compound & space group & theory & unscreened Drude plasma energy [eV] \\
\hline
trigonal Ag12Au7Y2 & P-3, no. 147 & ML-r²SCAN & 4.46 \\